Machine-learning estimates, not calculations

- θ-Al2O3 (space group C2/m), Re on Al's site next to interstitial H: ML-predicted HSE06 hybrid DFT (remark: shallow levels aren't counted) (1+/0) defect level above the top of the valence band 3.61 eV
- baddeleyite-type HfO2, Mg_Hf-Mn_Hf associate: estimated HSE06 hybrid DFT pair binding energy for Mg_Hf^{2-} + Mn_Hf^{1+} ⇌ (Mg_Hf-Mn_Hf)^{1-} (isolated defects minus complex) 0.85 eV